Estimates, from a fitted model

Columns: ML-estimated band gap [eV]; ML-estimated enthalpy of formation from the elements [eV/atom]; ML-estimated thermal conductivity λ [W/(cm K)]; ML-estimated bulk modulus [GPa]
K<sub>4</sub>EuTlSi<sub>2</sub>O<sub>8</sub> = 2.9 -2.61 0.0190 57
Sr<sub>4</sub>Sb<sub>3</sub>Se<sub>8</sub>Br = 1.4 -1.31 0.0055 37
Tl<sub>4</sub>ZnAg<sub>2</sub>PbSe<sub>5</sub> = 0.9 -0.39 0.00249 34
CsPbCO<sub>3</sub>H (P-6m2) = 3.2 -1.33 0.0107 26
Li<sub>8</sub>TiO<sub>6</sub> = 4.5 -2.39 0.0403 90
P<sub>1.5</sub>As<sub>0.5</sub>Al = 1.1 -0.46 0.053 76
GaGe = 0.72 -0.01 0.159 59
WS<sub>0.2</sub>Se<sub>1.8</sub> (P6<sub>3</sub>/mmc) = 1.7 -0.66 0.226 54
Al<sub>0.5</sub>In<sub>0.5</sub>N (F-43m) = 2.8 -0.83 0.321 170
Sr2YHfAsO8 = 4.9 -3.22 0.0166 120
KTmSe<sub>2</sub> = 3.2 -1.98 0.0290 41
Mg<sub>2</sub>GeSe<sub>2</sub>S<sub>2</sub> = 2.5 -1.09 0.0159 50
Mg<sub>1.6</sub>Zn<sub>0.4</sub>VN<sub>3</sub> = 2.3 -0.95 0.059 120
CsNa<sub>1.84</sub>Cu<sub>0.16</sub>Sb (Fm-3m) = 1.0 -0.50 0.0058 18
Tl<sub>2.7</sub>Cs<sub>0.3</sub>PS<sub>4</sub> = 2.4 -0.54 0.00398 20
LiBiSe<sub>0.2</sub>S<sub>1.8</sub> = 0.80 -0.78 0.0072 41